Estimated by a model fitted to DFT

ML-HSE06 gives the Cd_Ga-Sn_Ga complex in β-Ga2O3 an energy lowering upon pairing, Cd_Ga(+1) + Sn_Ga(+1) → Cd_Ga–Sn_Ga(+2) of -0.23 eV. ML-HSE06 predicts that a vacancy of Te next to interstitial Cd in zinc-blende CdTe (remark: shallow levels aren't counted) has a ε(+4/+2) above the valence band maximum of 0.07 eV. surrogate HSE06 predicts that an O atom occupying a Zn site paired with substitutional Si on the In sublattice in InGaZnO4 in P2/m (an ordered alloy) has a binding energy (Fermi level at the conduction band's bottom) of 1.06 eV. ML-HSE06 predicts that the nearest-neighbour pair of B at a site normally held by Ga and a single N interstitial in ZB GaAs has a reaction energy gain for B_Ga(0) + N_i(-1) → B_Ga–N_i(-1) of 0.72 eV. ML-predicted r2SCAN predicts that the interstitial As atom, q = +1 in Sc2O3 in Ia-3 (bixbyite) has a hopping barrier for long-range diffusion of 1.28 eV. ML-HSE06 gives As_i in the -1 charge state in wurtzite BeO a migration barrier of 1.23 eV. surrogate HSE06 gives a complex of sulfur at an oxygen site and substitutional tungsten on the indium sublattice in bixbyite In2O3 a binding energy (positive if they attract) (between neutral defects) of -0.03 eV. surrogate HSE06 predicts that Ga on the Ge site beside a Be atom occupying a Si site in SiGe, ordered as zinc blende (the real alloy is random) has an equilibrium binding energy at the conduction band's bottom of -1.06 eV. ML-HSE06 gives Bi on Ge's site next to Se on Ge's site in diamond-cubic Ge (remark: shallow levels aren't counted) a ε(+2/+1) above the valence band maximum of 0.18 eV. surrogate HSE06 predicts that Al occupying one Zr site with Sn substituting for Zr as its nearest neighbour in monoclinic ZrO2 in P21/c has a binding energy (positive if they attract) (Al_Zr(-1) + Sn_Zr(-2) → Al_Zr–Sn_Zr(-3)) of 0.13 eV. estimated r2SCAN gives W atom at an interstitial site in the +1 charge state in zinc-blende GaP a migration barrier of 1.18 eV. surrogate HSE06 gives a complex of Cr at an interstitial site and Se on the Si sublattice at nearest-neighbour separation in diamond cubic Si in Fd-3m a binding energy of the neutral pair of 0.98 eV.